# Properties predicted by machine learning

According to ML-r2SCAN+rVV10 with HSE06 band edges, Eu at the Na position (EuNa) in AuNa2Sb (Cmcm) (under the most favorable growth conditions for the defect) (remark: further charges may be stable) has a ΔHf (EF = E_VBM + Eg/2) of 0.24 eV.
According to ML-r2SCAN+rVV10 with HSE06 band edges, RuAl (110) bonded to lithium niobate-type LiTaO3 (10−10) has a φBn of 1.41 eV.
According to ML-r2SCAN, 69.3SiO2-30.7Ga2O3 glass (mol%) (remark: a learned potential made the glass) has a static dielectric constant of 6.32.
At the ML-r2SCAN level, AlB4Hf (021) (Cmmm) shows a work function Φ of 4.36 eV.
According to an ML model of a learned potential, As36Sb10S54 glass has a density (d) of 3.36 g/cc.
At the ML model of a dielectric-dependent hybrid + SOC level, the Sr0.5Pb0.5HfO3/Ba0.5Pb0.5HfO3 interface, coherently strained to (001)-oriented BaSnO3 (remark: this method failed a lab check) shows a valence band step from Ba0.5Pb0.5HfO3 to Sr0.5Pb0.5HfO3 of 0.34 eV.
According to ML-r2SCAN, a dilute Pt solute in Ir (Fm-3m) has an enthalpy of dissolution of the solute from its elemental form of 0.26 eV.
According to ML-r2SCAN+rVV10, amorphous Nb94Sc6 oxide (remark: a learned potential made the glass) has an elastic modulus of 66 GPa.
At the ML-r2SCAN level, SrCa7Ti2Pt8Pb6 (I-43m) shows a formation enthalpy of -0.81 eV atom⁻¹.
At the ML-r2SCAN+rVV10 with HSE06 band edges level, the PtTe2/ML WSSe (Se side down) junction (remark: this method failed a lab check) shows a φBn of 1.04 eV.
At the ML-r2SCAN+rVV10 level, a dilute Si impurity in Sb (antimony) (R-3m) shows an enthalpy of dissolution of the solute from its elemental form of 0.69 eV.
At the ML-r2SCAN level, Rh and Sb on each other's sites in Ge2SbRu3Rh (I-4m2) (charge: 0) shows an energy cost of swapping two nearby atoms of 2.64 eV.
At the ML-r2SCAN with hybrid band edges level, the a-Zr0.9Ga0.1O1.95/GaN interface (remark: a learned potential made the glass; this method failed a lab check) shows a CBO (Zr0.9Ga0.1O1.95 relative to GaN) of 1.36 eV.
At the ML-HSE06 + SOC level, the ZnCdSe (Zn fraction 0.25)/AlGaSb (Al fraction 0.8125) interface, coherently strained to (001)-oriented Zn0.25Cd0.75Se (remark: this method failed a lab check) shows a conduction band step from Zn0.25Cd0.75Se to Al0.8125Ga0.1875Sb of 1.03 eV.
At the ML-r2SCAN level, BaPd6Sr12 (Im-3) shows a bulk modulus K of 20.4 GPa.
At the ML-r2SCAN+rVV10 with HSE06 band edges level, the H interstitial (H_i) in Bi2Te3 (bismuth telluride) (C2/m) (remark: further charges may be stable) shows a trap level Et − Ev (+/0) of 0.52 eV.